compound & theory & remark & separation work [J/m²] \\
\hline
Ca(111)–tungsten carbide-type MoC(10$\bar{1}$0) interface & ML-r²SCAN+rVV10 & this method failed a lab check & 2.81 \\
Au(111)–CuAl2-type Mo$_2$B(101) interface & ML-r²SCAN+rVV10 & this method failed a lab check & 3.34 \\
Pb(001) on Si-ended RuSi(111) (caesium chloride structure) & ML-r²SCAN+rVV10 & this method failed a lab check & 1.46 \\
Rh(111)–scheelite-type BaWO$_4$(001) interface & ML-r²SCAN+rVV10 & this method failed a lab check & 0.82 \\
Os(0001) on TiAl-ended Ti3AlN(001) (antiperovskite structure) & ML-r²SCAN+rVV10 & this method failed a lab check & 4.72 \\
Cr(110)–ruthenium diboride-type RuB$_2$(210) interface & ML-r²SCAN+rVV10 & this method failed a lab check & 4.18 \\
Pt(111)–trigonal boria-type B$_2$O$_3$(01$\bar{1}$1) interface & ML-r²SCAN+rVV10 & this method failed a lab check & 0.41 \\
NiAl(110)–olivine-type BeAl$_2$O$_4$(101) interface & ML-r²SCAN+rVV10 & this method failed a lab check & 1.29 \\
Bi(0001)–Sn-ended 211 MAX-type Ti$_2$SnC(0001) interface & ML-r²SCAN+rVV10 & this method failed a lab check & 0.68 \\
Al$_3$Sc(111)–fluorite-type NiSi$_2$(110) interface & ML-r²SCAN+rVV10 & this method failed a lab check & 2.37 \\
AgMg(110)–lithiophosphate-type Li$_3$PO$_4$(110) interface & ML-r²SCAN+rVV10 & this method failed a lab check & 0.46 \\
CuPd(110) on LaAlO3(11−20) (rhombohedral perovskite structure) & ML-r²SCAN+rVV10 & this method failed a lab check & 1.37 \\